# Properties predicted by machine learning for real and hypothetical materials (not simulated directly)

| Formula | Space group | System | Theory | Remark | Result |
|---|---|---|---|---|---|
| molybdenum/indium phosphide (110) Schottky contact | - | - | ML-r2SCAN | - | interfacial energy per unit area (γ_int) 0.96 J m⁻² |
| monoclinic Mg2HgTe3 | Cc, No. 9 | point defect Li_i, in the growth that favours it most | ML-r2SCAN+rVV10 with HSE06 band edges | further charges may be stable | defect formation energy E^f for a mid-gap Fermi level 0.38 eV |
| ScAlSb2S6 | Pnma | (101) surface, from the bulk band edges | ML-r2SCAN+rVV10 | - | ionisation energy 5.69 eV |
| orthorhombic Ca(VO)2(SiO4)2 | Fdd2, No. 43 | - | ML-HSE06 | - | ε_inf 3.51 |